Estimates from a network trained on simulations for materials that may not exist (not calculations):

ML-r²SCAN run on bcc Pd, dilute solid solution of platinum finished: enthalpy of solution from the pure element = -0.1 eV
ML-r²SCAN run on Ti [P63/mmc], dilute Se solute finished: enthalpy of solution from the pure element = -1.1 eV